Estimated by a model fitted to DFT

compound, case, method, remark, result
zinc-blende BN, P on B's site next to Ta on B's site, surrogate HSE06, -, energy gain upon P_B(+2) + Ta_B(+2) → P_B–Ta_B(+4) -2.42 eV
4H-SiC, Ti substitutional on Si neighboring a vanadium substitutional on Si, ML-predicted HSE06 hybrid DFT, shallow levels aren't counted, (+/0) CTL above the VBM 1.06 eV